Estimates, from a fitted model

ML-estimated Debye temperature θ_D [kelvins]:
Re0.2W0.8 (P42/mnm): 369
La-Pt-Mg compound LaPtMg: 201
CaCu2As2: 281
barium silver tin telluride BaAg2SnTe4: 142
Ti-Ru compound TiRu2 (P63/mmc): 374
HoPdSe: 215
Pd2Co3Nb22Se6S10: 295
Sr2CuTe0.79W0.21O6: 396
Sr2Mn3P2O2: 309
sodium nickel sulfide Na3Ni2S4: 288
Yb-Ca-Pd-Al compound Yb0.65Ca0.35Pd2Al3: 340
ZnPt3O: 217
TeHNO3: 241
potassium niobium bromide K3Nb2Br8 (P3121): 152
Cu8SnO6: 252
V3GeIr: 392
Zr-Ni-Fe compound Zr2Ni0.51Fe0.49: 234
CaSn2: 230
Ca-Mg-Ni-Au compound Ca3Mg2Ni12.9Au0.1: 378
Mn0.16Nb0.64DySb: 243
ZrP0.9S1.1: 421
Sr-Li-Bi compound SrLiBi2: 161
I2O7: 275
DySb3Pt: 219